Estimated by a model fitted to DFT

ML-estimated r2SCAN+rVV10 gives trigonal boria-type boron oxide (011̄1) covered by nickel(001) (remark: this method failed a lab check: a work of adhesion's change between two substrates) a work of separation of 0.64 J/m².
ML-estimated r2SCAN+rVV10 gives a film of Ca₃VN₃(100) on tantalum oxynitride (100) a work of separation of 1.4 J/m².
ML-estimated r2SCAN+rVV10 gives a film of discandium carbide (0001) on molybdenum mononitride (112̄0) a work of separation of 3.68 J/m².
ML-estimated r2SCAN+rVV10 gives P63/mmc VP(10-10) on Fm-3m Pt(100) a work of separation of 4.16 J/m².
ML-estimated r2SCAN+rVV10 predicts that a film of zirconium nitride (100) on RbDyS₂(101̄1) (remark: this method failed a lab check: work of separation) has a work of separation of 0.76 J/m².
ML-estimated r2SCAN+rVV10 gives P63/m Nb3Se4(10-10) on Pmmn Cu3Al(100) a work of separation of 1.43 J/m².
ML-estimated r2SCAN+rVV10 predicts that a film of selenium(101̄0) on strontium sulfide (100) has a work of separation of 0.35 J/m².
ML-estimated r2SCAN+rVV10 predicts that a film of RbNdS₂(101̄4) on ErNiSb(110) has a work of separation of 0.77 J/m².
ML-estimated r2SCAN+rVV10 gives P-3m1 HfS2(0001) on F-43m YNiSb(110) a work of separation of 0.97 J/m².
ML-estimated r2SCAN+rVV10 gives a film of osmium(0001) on vanadium aluminum carbide (0001) a work of separation of 6.37 J/m².
ML-estimated r2SCAN+rVV10 predicts that a film of Co₂AlSi₂(0001) on Gd₃BiO₃(201̄) (remark: this method failed a lab check: work of separation) has a work of separation of 2.12 J/m².
ML-estimated r2SCAN+rVV10 predicts that a film of Ti₃B₄(001) on ruthenium diantimonide (110) (remark: this method failed a lab check: work of separation) has a work of separation of 2.51 J/m².
ML-estimated r2SCAN+rVV10 gives a film of barium stannate (100) on rhombohedral copper aluminum oxide (011̄2) a work of separation of 1.95 J/m².
ML-estimated r2SCAN+rVV10 predicts that a film of AuSn(101̄0) on manganese dioxide (100) (remark: this method failed a lab check: work of separation) has a work of separation of 1.2 J/m².
ML-estimated r2SCAN+rVV10 gives a film of titanium digermanide (010) on trinickel silicide (111) a work of separation of 3.11 J/m².
ML-estimated r2SCAN+rVV10 gives a film of Nb₄AlC₃(0001) on copper indium sulfide (101) (remark: this method failed a lab check: work of separation) a work of separation of 3.02 J/m².
ML-estimated r2SCAN+rVV10 predicts that a film of MgPd(110) on bismuth(011̄2) has a work of separation of 1.44 J/m².
ML-estimated r2SCAN+rVV10 gives a film of V₃Sb(110) on NbIr(101) a work of separation of 4.85 J/m².
ML-estimated r2SCAN+rVV10 gives a film of Nb₄O₅(100) on Nb₂AlC(0001) a work of separation of 3.82 J/m².
ML-estimated r2SCAN+rVV10 gives a film of chromium dioxide (110) on silver cobalt oxide (101̄0) (remark: this method failed a lab check: work of separation) a work of separation of 1.16 J/m².
ML-estimated r2SCAN+rVV10 predicts that a film of aluminum phosphide (111)B on yttrium oxyfluoride (011̄2) has a work of separation of 0.84 J/m².
ML-estimated r2SCAN+rVV10 predicts that a film of V₃B₂(100) on arsenic triselenide (010) (remark: this method failed a lab check: work of separation) has a work of separation of 2.95 J/m².
ML-estimated r2SCAN+rVV10 predicts that a film of indium bismuthide (001) on OsAl₂(001) (remark: this method failed a lab check: work of separation) has a work of separation of 1.09 J/m².
ML-estimated r2SCAN+rVV10 predicts that a film of molybdenum disilicide (001) on Ta₂AlC(0001) has a work of separation of 4.85 J/m².